Surrogate-model predictions

R-3m Sb2Te2Se(0001) on R-3c GaBO3(10-14) / ML-estimated r2SCAN+rVV10 / separation work: 0.33 J m⁻²
P63/mcm Hf5Ge3(10-10) on Pnma YScO3(100) / ML-estimated r2SCAN+rVV10 (remark: this method failed a lab check: work of separation) / separation work: 2.49 J m⁻²
P2/c ZnWO4(110) on P21/c SrNb2O6(101) / ML-estimated r2SCAN+rVV10 / separation work: 1.35 J m⁻²
Al(111)/Ti-terminated Ti3SiC2(0001) stack / ML-estimated r2SCAN+rVV10 (remark: this method has passed no lab check, and failed one on pairs that react) / ideal work of separation (W_sep): 3.69 J m⁻²
antifluorite Na2Te(110)/rhombohedral Ga2O3(01-12) / ML-estimated r2SCAN+rVV10 / separation work: 0.66 J m⁻²
hexagonal ZrNi3(0001)/orthorhombic AlInN2(100) [wurtzite (11-20)] / ML-estimated r2SCAN+rVV10 (remark: this method failed a lab check: work of separation) / separation work: 2.68 J m⁻²
β-Ta2N(0001)/rhombohedral AlF3(0001) / ML-estimated r2SCAN+rVV10 (remark: this method failed a lab check: work of separation) / separation work: 1.52 J m⁻²
P6/mmm YSi2(10-10) on P4/mmm BaNb4O6(100) / ML-estimated r2SCAN+rVV10 / separation work: 3.15 J m⁻²
Rh(001)/B-terminated AlB2(0001) stack / ML-estimated r2SCAN+rVV10 (remark: this method has passed no lab check, and failed one on pairs that react) / ideal work of separation (W_sep): 4.61 J m⁻²
tetragonal ZrSiSe(001)/chalcopyrite AgGaTe2(110) / ML-estimated r2SCAN+rVV10 (remark: this method failed a lab check: work of separation) / separation work: 0.22 J m⁻²
inverse perovskite Ti3AlN(100)/body-centered cubic Mo(100) / ML-estimated r2SCAN+rVV10 / separation work: 3.95 J m⁻²
trigonal MgBe2N2(0001)/cubic Si(111) / ML-estimated r2SCAN+rVV10 / separation work: 0.95 J m⁻²
monoclinic TaTe2(20-1)/trigonal NiTe2(0001) / ML-estimated r2SCAN+rVV10 / separation work: 0.45 J m⁻²
orthorhombic Ni3B(010)/orthorhombic NiGe(011) / ML-estimated r2SCAN+rVV10 / separation work: 3.71 J m⁻²
R-3c LaCuO3(01-12) on I41/a SrMoO4(001) / ML-estimated r2SCAN+rVV10 (remark: this method failed a lab check: work of separation) / separation work: 1.09 J m⁻²
tetragonal HgCdTe2(100) [zincblende (110)]/zircon GdVO4(100) / ML-estimated r2SCAN+rVV10 / separation work: 0.5 J m⁻²
cubic BP(111)B/rhombohedral KPrO2(0001) / ML-estimated r2SCAN+rVV10 / separation work: 0.69 J m⁻²
orthorhombic ZrGe2(010)/cubic HgF2(100) / ML-estimated r2SCAN+rVV10 (remark: this method failed a lab check: work of separation) / separation work: 3.91 J m⁻²
face-centered cubic Au(100)/orthorhombic CaAg(001) / ML-estimated r2SCAN+rVV10 / separation work: 2.59 J m⁻²
cubic GaAs(100)/cubic ZnAl2O4(100) / ML-estimated r2SCAN+rVV10 / separation work: 2.22 J m⁻²
Fe(110) on HfC(110) (rock salt structure) / ML-estimated r2SCAN+rVV10 (remark: this method has passed no lab check, and failed one on pairs that react) / ideal work of separation (W_sep): 4.75 J m⁻²
cubic GeTe(110)/tetragonal AlInAs2(112) [zincblende (110)] / ML-estimated r2SCAN+rVV10 / separation work: 0.77 J m⁻²
P4/mmm TiAl(101) on I4/mcm Mo5Ge3(110) / ML-estimated r2SCAN+rVV10 / separation work: 3.75 J m⁻²
Pm-3m SrTl(110) on Pm-3m CoGa(110) / ML-estimated r2SCAN+rVV10 / separation work: 2 J m⁻²